Estimated by a model fitted to DFT

{"compound": "TmOI(001) [P4/nmm]/XeF4(10-2) [P2_1/c] junction", "method": "estimated r2SCAN+rVV10", "W_sep [J/m²]": 0.16}
{"compound": "LiGa(110) [Fd-3m]/HfMo2(110) [Fd-3m] junction", "method": "estimated r2SCAN+rVV10", "W_sep [J/m²]": 3.02}
{"compound": "CaMoO4(001) [I4_1/a]/4H SiC(11-20) junction", "method": "estimated r2SCAN+rVV10", "W_sep [J/m²]": 2.41}
{"compound": "Ti3AlN(100) [Pm-3m]/TiB(001) [Pnma] junction", "method": "estimated r2SCAN+rVV10", "W_sep [J/m²]": 5.62}